Estimates, from a fitted model

It is known that HfN0.68O0.12 has an ML-estimated hardness of 20.8 GPa.